Estimates, from a fitted model

ML-estimated enthalpy of formation from the elements [eV per atom]
ordered Hf₀.₅Zr₀.₅Ge, -0.9
NaRhF₄, -2.2
PrSc, -0.10
TiPt2, -0.8
CaFe4O7, -2.0
P₂C₃ (No. 220), 0.35
Fd-3m Tb2Sn2S7, -1.4
Eu₂TiS₅, -1.9
RbCu₂Se₂, -0.62
B₂O₇Sn₂, -2.3
Sn0.7859Ge0.1965Te, -0.30
Li₂Sn₃O₇, -2.1
Mg₂AsHO₅, -2.3
ErCd, -0.39
BiNb, -0.08
I8SF8, -1.0
ZrCo₃, -0.29
Y10S19, -2.1
BeZnI₂Br₂, -0.9
ZrAg₁₃, -0.02
Ba₂ZrMnO₆, -3.1
SiAgF₅, -2.8
Rb₄Cd₃Br₉Cl, -1.6
YbCd3, -0.31